Output of a DFT surrogate for possibly hypothetical materials (not simulated directly).

## BeB₆C (C2/m), (001) surface, from the bulk band edges
ML-DFT-HSE06 results
E_vac − E_VBM: 5.61 eV

## P4₁2₁2 TeO₂(100)/Fm3̄m BaF₂(111) heterointerface
ML-r2SCAN+rVV10 with HSE06 band edges results
valence band offset (film relative to the substrate): 2.57 eV

## Pnma SrSnO₃(010)/P3̄m1 AgScSe₂(101̄0) heterointerface
ML-r2SCAN+rVV10 with HSE06 band edges results
valence band offset (film relative to the substrate): -2.83 eV

## a-Sn–Al–In–O (22.7 at.% Sn, 6.4 at.% Al, 6.4 at.% In and 64.5 at.% O)
ML-DFT-r2SCAN results
remark: a learned potential made the glass
low-frequency dielectric constant: 14.0